At the ML-r2SCAN level, tetragonal Ni2AgAs (P-42m, #111) shows a R at λ = 550 nm of 50.6 %.